Rough figures, taken from calculations and perturbed at random.

Approximate HSE06+SOC electron SBH shift for the phosphorus dopant replacing silicon at site 1 of atomic plane 3 (coordinated by 4 Si) at the interface between silicon and amorphous Co$_{0.50}$Si$_{0.50}$, sample 2: about -0.78 eV.
For C replacing O neighboring Al replacing Zr (CO–AlZr) in monoclinic zirconium oxide (P2$_1$/c, no. 14), approximate HSE06 gives the metastable (1+/0) level's depth below the conduction band minimum as about 0.74 eV.
In the approximate HSE06 description of Cl on O's site next to Ta on Zr's site in monoclinic ZrO2 (P21/c), the metastable (3+/2+) level's depth below the conduction band minimum is 5.22 eV.
Applied to NiSb2 on InAlP2(001) (remark: this method failed its lab check), approximate r2SCAN with HSE06 band edges gives the E$_F$ − E$_v$ at the interface as about 1.35 eV.
Q: What is the approximate r2SCAN W$_{sep}$ (unrelaxed) for Fe on an amorphous HfO$_2$ substrate (remark: a learned potential made the glass)? A: about 2.7 J/m^2.
Applied to a PdAs$_2$ (100)/monoclinic Ga$_2$O$_3$ (100) stack (remark: this method failed a lab check: a barrier's change between two metals on one substrate), approximate r2SCAN+rVV10 with HSE06 band edges gives the E$_c$ − E$_F$ at the interface as about 1.04 eV.
As for Cu in Co at 650 K, the segregation energy at the most favourable site with approximate r2SCAN comes out at -0.19 eV.
For a system consisting of Ge diffusing interstitially in indium(III) phosphide (2+ charge state), the approximate r2SCAN 3D migration barrier is 1.41 eV.
The approximate HSE06 value of the binding energy of the complex for neutral defects (isolated defects minus complex) for an O monovacancy neighboring C replacing N (VO–CN) in sinoite (disilicon dinitride oxide) is 0.3 eV.
With exchange and correlation described by approximate r2SCAN, the bulk-to-interface segregation energy ΔE$_{seg}$ (Al$_{0.5}$Ga$_{0.5}$As bulk reference) for Al- or Ga-site Sn at the Al$_{0.5}$Ga$_{0.5}$As-on-GaAs(001) interface (0.78×10¹⁴ atoms/cm²) is about 0.01 eV.
